Surrogate-model predictions

Crystal; Space group; System; Functional; Result
calcium fluoride (CaF2); Fm-3m; Cd_Ca–W_Ca complex; estimated DFT-HSE06; pair binding energy (Cd_Ca[0] + W_Ca[0] -> (Cd_Ca-W_Ca)[0], energy cost of separating the pair) 0.36 eV
monoclinic hafnium oxide; P21/c; Br_O–Y_Hf complex; estimated DFT-HSE06; pair binding energy (Br_O[-] + Y_Hf[-] -> (Br_O-Y_Hf)[2-], energy cost of separating the pair) 0.21 eV
cassiterite (tin dioxide); -; C_O–Mo_Sn complex; ML-DFT-HSE06; pair binding energy (p-type limit, EF = Ev, energy cost of separating the pair) -3.41 eV
quartz (silica); P3221; Al_Si–V_Si complex; surrogate DFT-HSE06; pair binding energy (Al_Si[-] + V_Si[3-] -> (Al_Si-V_Si)[4-], energy cost of separating the pair) -1.33 eV
2H-tungsten disulfide; -; In_W–Mg_W complex; ML-estimated DFT-HSE06; pair binding energy (In_W[-] + Mg_W[0] -> (In_W-Mg_W)[-], energy cost of separating the pair) 0.65 eV
2H-tungsten diselenide; -; B_W–Cl_i complex; ML-predicted DFT-HSE06; pair binding energy (B_W[2-] + Cl_i[0] -> (B_W-Cl_i)[2-], energy cost of separating the pair) 1.8 eV
wurtzite AlN; P63mc; As on N's site next to interstitial Cl; ML-predicted DFT-HSE06; pair binding energy (As_N[+] + Cl_i[+] -> (As_N-Cl_i)[2+], energy cost of separating the pair) 0.22 eV
IGZO (InGaZnO4); P2/m; Y_Zn–V_Zn complex, chemically ordered alloy; ML-predicted DFT-HSE06; pair binding energy (Y_Zn[+] + V_Zn[2-] -> (Y_Zn-V_Zn)[-], energy cost of separating the pair) 1.07 eV
2H-MoS2; P63/mmc; Be on Mo's site next to Ga on Mo's site; ML-predicted DFT-HSE06; pair binding energy (Be_Mo[2-] + Ga_Mo[-] -> (Be_Mo-Ga_Mo)[3-], energy cost of separating the pair) -0.13 eV
α-tin monoxide; -; C_Sn–W_Sn complex; estimated DFT-HSE06; pair binding energy (p-type limit, EF = Ev, energy cost of separating the pair) 0.09 eV
HZO (HfZrO4); Pc; Sc_Zr–O_i complex, chemically ordered alloy; estimated DFT-HSE06; pair binding energy (Sc_Zr[-] + O_i[2+] -> (Sc_Zr-O_i)[+], energy cost of separating the pair) 0.8 eV
zinc-blende GaSb; F-43m; As on Ga's site next to interstitial O; ML-DFT-HSE06; pair binding energy (As_Ga[0] + O_i[0] -> (As_Ga-O_i)[0], energy cost of separating the pair) 0.29 eV
zinc blende SiGe; -; F_Si–Pd_Si complex, chemically ordered alloy; estimated DFT-HSE06; pair binding energy (F_Si[+] + Pd_Si[0] -> (F_Si-Pd_Si)[+], energy cost of separating the pair) 1.02 eV
diamond cubic Si; Fd-3m; Sb on Si's site next to Se on Si's site; estimated DFT-HSE06; pair binding energy (neutral defects, energy cost of separating the pair) 0.78 eV
α-Al2O3; R-3c; S on O's site next to Se on O's site; ML-estimated DFT-HSE06; pair binding energy (n-type limit, EF = Ec, energy cost of separating the pair) 0.3 eV
zinc blende indium phosphide; F-43m; Al_In–N_P complex; surrogate DFT-HSE06; pair binding energy (Al_In[0] + N_P[0] -> (Al_In-N_P)[0], energy cost of separating the pair) 0 eV
ceria (CeO2); -; C on Ce's site next to Cu on Ce's site; surrogate DFT-HSE06; pair binding energy (EF = Ev + Eg/2, energy cost of separating the pair) 1.06 eV
monoclinic zirconia; P21/c; Ba_Zr–Ca_Zr complex; ML-DFT-HSE06; pair binding energy (Ba_Zr[2-] + Ca_Zr[2-] -> (Ba_Zr-Ca_Zr)[4-], energy cost of separating the pair) -0.45 eV
tetragonal strontium titanate; I4/mcm; In_Ti–In_Ti complex; ML-predicted DFT-HSE06; pair binding energy (neutral defects, energy cost of separating the pair) 0.01 eV
C; Fd-3m; Ag on C's site next to interstitial F; estimated DFT-HSE06; pair binding energy (Ag_C[2-] + F_i[-] -> (Ag_C-F_i)[3-], energy cost of separating the pair) -0.13 eV
zinc blende gallium arsenide; F-43m; Cl_i–Li_i complex; ML-predicted DFT-HSE06; pair binding energy (n-type limit, EF = Ec, energy cost of separating the pair) 0.64 eV
sinoite (disilicon dinitride oxide); -; C_N–Cd_Si complex; estimated DFT-HSE06; pair binding energy (p-type limit, EF = Ev, energy cost of separating the pair) 2.37 eV
wurtzite GaN; P63mc; Hf on Ga's site next to interstitial vanadium (V, which isn't a vacancy); estimated DFT-HSE06; pair binding energy (Hf_Ga[+] + vanadium_i[2+] -> (Hf_Ga-vanadium_i)[3+], energy cost of separating the pair) -0.79 eV
beta-silicon nitride; P63/m; C_Si–S_N complex; ML-estimated DFT-HSE06; pair binding energy (C_Si[2-] + S_N[+] -> (C_Si-S_N)[-], energy cost of separating the pair) 3.85 eV
zincite (zinc oxide); -; Nb_Zn–H_i complex; ML-DFT-HSE06; pair binding energy (Nb_Zn[3+] + H_i[+] -> (Nb_Zn-H_i)[4+], energy cost of separating the pair) -1.23 eV
4H-SiC; P63mc; Si on C's site next to interstitial Li; ML-DFT-HSE06; pair binding energy (neutral defects, energy cost of separating the pair) 0.36 eV
rock salt magnesium oxide; -; Na_Mg–Nb_Mg complex; ML-predicted DFT-HSE06; pair binding energy (neutral defects, energy cost of separating the pair) 5.59 eV
CuAu-I ordered InGaAs2; P-4m2; Nb_Ga–Zn_Ga complex, chemically ordered alloy; estimated DFT-HSE06; pair binding energy (Nb_Ga[2+] + Zn_Ga[-] -> (Nb_Ga-Zn_Ga)[+], energy cost of separating the pair) 0.55 eV
zinc blende gallium phosphide; F-43m; Al_Ga–C_P complex; ML-DFT-HSE06; pair binding energy (Al_Ga[0] + C_P[-] -> (Al_Ga-C_P)[-], energy cost of separating the pair) 0.05 eV
monoclinic gallium oxide; -; Be_Ga–F_i complex; surrogate DFT-HSE06; pair binding energy (Be_Ga[-] + F_i[-] -> (Be_Ga-F_i)[2-], energy cost of separating the pair) -0.2 eV
cubic Sc2O3; Ia-3; F on O's site next to Ta on Sc's site; ML-DFT-HSE06; pair binding energy (F_O[+] + Ta_Sc[2+] -> (F_O-Ta_Sc)[3+], energy cost of separating the pair) -0.61 eV
hafnon (hafnium silicate); -; Cl_O–Lu_Hf complex; ML-estimated DFT-HSE06; pair binding energy (Cl_O[+] + Lu_Hf[0] -> (Cl_O-Lu_Hf)[+], energy cost of separating the pair) 0.72 eV